Estimates, from a fitted model

Columns: ML-estimated hardness [GPa]; ML-estimated highest phonon frequency [cm⁻¹]
BiP: 1.1 276
Y3Si0.06C1.94: 5.3 520
VC0.392N0.588: 19 651
SiCu2Al2P2O12: 10 1321
C7H4Te: 1.8 3211
PbSc3N: 8 473
Ti4SrNa3O12: 7.5 784
B3.9O0.1C: 31 1504
tetragonal ordered Sn0.5Ge0.5Se2 (I41/amd, no. 141): 1.7 297
IrNa3H6: 1.5 1762
La0.4Dy2.6TaO7: 9 844
Mn3S2: 3.2 366
cubic Ni23Br6 (Fm-3m, no. 225): 2.0 265
BaPt2Sn5: 3.4 180
TaMnY: 5.1 263
CoSbSe: 9 287
MnCuNi2: 2.2 275
MoIrNbTaC: 9 563
Al2SrGeSe6: 4.2 398
Co0.9Sn0.1: 3.7 276
Nb3Ti2: 2.9 260
EuCu2Si1.78Ge0.22: 5.6 370
hexagonal AlC2Mo1.85TiW0.15 (P63/mmc, no. 194): 5.4 678
Hf6Sr10Br2O27: 7.7 755
Re0.38Ru0.62: 7.0 225
Bi2Zn2Yb: 1.7 165
Cu5Co2Al: 4.1 324
Ni2Mn1.9In0.1: 4.2 274
CoIn2Te4: 2.0 207
CuGeTe: 3.3 220
Ti0.96Ga0.04: 2.3 253
AlZr4N3: 2.8 535